{"compound": "largely disordered PtTi/HfSiO4 interface", "method": "ML-r2SCAN", "remark": "a learned potential made the glass", "W_sep (unrelaxed) [J/m2]": 2.80}
{"compound": "crystalline TaC on amorphous Al2O3 with 2 O/nm² between them", "method": "ML-r2SCAN", "remark": "a learned potential made the glass", "W_sep (unrelaxed) [J/m2]": 3.17}
{"compound": "crystalline W3ZrN4/ZrO2 interface", "method": "ML-r2SCAN", "remark": "a learned potential made the glass", "W_sep (unrelaxed) [J/m2]": 1.60}
{"compound": "crystalline IrWN2/HfSiO4 interface, with 4.5 interfacial O atoms per nm²", "method": "ML-r2SCAN", "remark": "a learned potential made the glass", "W_sep (unrelaxed) [J/m2]": 2.12}